These notes report only estimates from a machine-learned model of what the named methods would give, not calculations or measurements. Some random noise has been added.

As for an interstitial B atom located at the Si(001)/Hf5Ga3 boundary (remark: an idealized interface), the interface segregation energy (referenced to the dopant inside the semiconductor, negative if the best interface site attracts it) with ML-predicted r2SCAN comes out at -3.4 eV.
The ML-predicted r2SCAN functional places the interface segregation energy (referenced to the dopant inside the semiconductor, negative if the best interface site attracts it) for the amorphous ZrO1.71N0.19/SiGe3(001) interface with N on the Si sublattice (remark: an idealized interface; a learned potential made the glass) at about -2.1 eV.
For the H interstitial in the interfacial region of NiZn/Si(001) (remark: an idealized interface), the ML-predicted r2SCAN bulk-to-interface segregation energy is about -1.26 eV.
[ML-predicted r2SCAN] The segregation energy (energy change on moving the dopant from inside the semiconductor to its most stable interface site) for an interstitial Cl atom located at the Si(111)/CaGe2 boundary (remark: an idealized interface) is -2.95 eV.
If ML-predicted r2SCAN is used for a substitutional B atom at the interface of SiGe(110) with an overlayer of HfSi (remark: an idealized interface), the resulting solute segregation energy (energy with the dopant at its preferred interface site less that with it in the semiconductor) is -1.2 eV.
In the ML-predicted r2SCAN description of a single Pt interstitial placed at the Rh (fcc)-on-Ge(001) interface (remark: an idealized interface), the segregation energy (best interface site versus semiconductor bulk, negative values favour pile-up) is -2.0 eV.
The bulk-to-interface segregation energy that ML-predicted r2SCAN assigns to O at an interstitial site at the interface that Ge(111) forms with TiSi (remark: an idealized interface) is -1.54 eV.
For Zr at an interstitial site where Ca5Si3 meets Ge(111) (remark: an idealized interface), ML-predicted r2SCAN gives the interfacial segregation energy as about -1.6 eV.
This section concerns the Sb_Si substitutional defect located at the SiGe(001)/Al boundary (remark: an idealized interface), whose segregation energy (dopant energy at the best interface site minus that inside the semiconductor) in ML-predicted r2SCAN is -1.0 eV.
With ML-predicted r2SCAN, the dopant segregation energy for a single Nb interstitial at the interface that SiGe(110) forms with Co (remark: an idealized interface) is -2.0 eV.
According to ML-predicted r2SCAN, the interfacial segregation energy for one Zn atom in place of a host Si atom at the buried interface of amorphous Zr0.9Al0.1O1.95-covered Si(001) (remark: an idealized interface; a learned potential made the glass) equals about 0.2 eV.
